Learned estimates of DFT results for real and hypothetical materials:

We ran ML-r2SCAN+rVV10 on a NdGa2 (10-11) (P6/mmm)/ScPtSb (100) (F-43m) junction (remark: this method failed a lab check) and found that its work of separation is 1.88 J/m².

We ran ML-r2SCAN+rVV10 on a RuAs2 (001) (Pnnm)/MgRh2O4 (110) (Fd-3m) junction (remark: this method failed a lab check) and found that its work of separation is 2.51 J/m².